Estimates for ideal, clean interfaces

P4_2/mnm RuO2(110)/P2_1/m ZrS3(001) stack by ML-r2SCAN+rVV10 (remark: this method failed a lab check: work of separation) → work of separation per unit area 0.3 J/m²
P21/m HfTe3(001) on P63/mmc Co(10-10) by ML-r2SCAN+rVV10 → work of separation per unit area 1.6 J/m²
Ca(001) coating on NiSi2(110) by ML-r2SCAN+rVV10 (remark: this method has passed no lab check, and failed one on pairs that react) → interface separation energy 2.2 J/m²
P4_2/mnm TiO2(110)/Pnnm OsAs2(101) stack by ML-r2SCAN+rVV10 → work of separation per unit area 1 J/m²
P63/mmc NiSb(0001) on F-43m ZnSe(111)B by ML-r2SCAN+rVV10 (remark: this method failed a lab check: work of separation) → work of separation per unit area 2.2 J/m²
P6_3/mmc VP(10-10)/P-6m2 NbN(10-10) stack by ML-r2SCAN+rVV10 → work of separation per unit area 1.5 J/m²
C2/m NbSb2(10-1)/Pm-3n V3Sb(110) stack by ML-r2SCAN+rVV10 → work of separation per unit area 3.6 J/m²
Cmcm Ta3N5(110)/P6_3mc ZnO(11-20) stack by ML-r2SCAN+rVV10 → work of separation per unit area 1.6 J/m²
Fm-3m Cu(100) on P-6m2 MoC(10-10) by ML-r2SCAN+rVV10 → work of separation per unit area 3.6 J/m²
Pnma IrGe(011) on P4/mmm TiAl(001) by ML-r2SCAN+rVV10 → work of separation per unit area 4.2 J/m²
Ibam SiS2(110)/R3m BaTiO3(11-20) stack by ML-r2SCAN+rVV10 → work of separation per unit area 0.3 J/m²
P2_12_12 Pd7Se4(110)/Pnma CoB(001) stack by ML-r2SCAN+rVV10 → work of separation per unit area 3.2 J/m²